compound; method; remark; conduction-edge offset (barrier for electrons) [eV]
a-Ta0.9Sc0.1O2.4/indium antimonide; ML-r2SCAN with hybrid band edges; "a learned potential made the glass; this method failed a lab check"; 2.4
a-Zr0.9Al0.1O1.19N0.51/germanium; ML-r2SCAN with hybrid band edges, after melting in r2SCAN; this method failed a lab check; 1.5
a-Hf0.8Pr0.2O1.9/gallium arsenide; ML-r2SCAN with hybrid band edges; "a learned potential made the glass; this method failed a lab check; 4f levels left out"; 2.1
a-MgO0.86N0.1/4H-SiC; ML-r2SCAN with hybrid band edges; "a learned potential made the glass; this method failed a lab check"; -0.8
a-Ti0.6Mg0.4O1.6/indium phosphide; ML-r2SCAN with hybrid band edges; "a learned potential made the glass; this method failed a lab check"; 1.7
a-Ba2Nd2O5/InGaSb2; ML-r2SCAN with hybrid band edges; "a learned potential made the glass; this method failed a lab check; 4f levels left out"; 2.3
a-Zr0.7Nb0.3S1.31N0.56/4H-SiC; ML-r2SCAN with hybrid band edges; "a learned potential made the glass; this method failed a lab check"; -0.2
a-Ta0.6Sc0.4O2.1/silicon; ML-r2SCAN with hybrid band edges; "a learned potential made the glass; this method failed a lab check"; 0.9
a-La0.6B0.4O1.5/4H-SiC; ML-r2SCAN with hybrid band edges; "a learned potential made the glass; this method failed a lab check"; 1.1
amorphous Ca0.6Si0.4O1.2N0.13 on monolayer WS2; ML-r2SCAN with hybrid band edges; "a learned potential made the glass; this method failed a lab check"; 3.0
amorphous Nd0.6Ta0.4O1.9 on monolayer MoS2; ML-r2SCAN with hybrid band edges; "a learned potential made the glass; this method failed a lab check; 4f levels left out"; 3.0
amorphous Zr0.6Dy0.4O1.54N0.17 on InSb; ML-r2SCAN with hybrid band edges; "a learned potential made the glass; this method failed a lab check; 4f levels left out"; 2.7
a-Y0.6Ta0.4O1.38N0.35/ML molybdenum disulfide; ML-r2SCAN with hybrid band edges; "a learned potential made the glass; this method failed a lab check"; 2.4
a-Si0.9Ge0.1O2/ML tungsten diselenide; ML-r2SCAN with hybrid band edges; "a learned potential made the glass; this method failed a lab check"; 2.0
a-Al0.9Hf0.1O1.55/ML tungsten diselenide; ML-r2SCAN with hybrid band edges; "a learned potential made the glass; this method failed a lab check"; 1.4
a-Al0.7La0.3O0.91N0.39/ML molybdenum ditelluride; ML-r2SCAN with hybrid band edges; "a learned potential made the glass; this method failed a lab check"; 2.1
a-Sr0.6Si0.4O1.4/Ge7Sn; ML-r2SCAN with hybrid band edges; "a learned potential made the glass; this method failed a lab check"; 3.3
a-Al0.9Ta0.1O1.16N0.29/In2AsP; ML-r2SCAN with hybrid band edges; "a learned potential made the glass; this method failed a lab check"; 3.0
a-Al0.6Hf0.4O1.7/Si3Ge; ML-r2SCAN with hybrid band edges; "a learned potential made the glass; this method failed a lab check"; 1.9
a-P0.7Ta0.3O1.54N0.17/gallium nitride; ML-r2SCAN with hybrid band edges; "a learned potential made the glass; this method failed a lab check"; 2.6
a-Mg0.7Ta0.3O1.45/4H-SiC; ML-r2SCAN with hybrid band edges; "a learned potential made the glass; this method failed a lab check"; 0.5
a-Si0.6B0.4O0.72N0.72/gallium arsenide; ML-r2SCAN with hybrid band edges; "a learned potential made the glass; this method failed a lab check"; 3.4
a-Al0.8N0.2O1.7/Si3Ge; ML-r2SCAN with hybrid band edges; "a learned potential made the glass; this method failed a lab check"; 1.8
a-Ge0.6Pr0.4O1.1N0.47/4H-SiC; ML-r2SCAN with hybrid band edges; "a learned potential made the glass; this method failed a lab check; 4f levels left out"; 0.1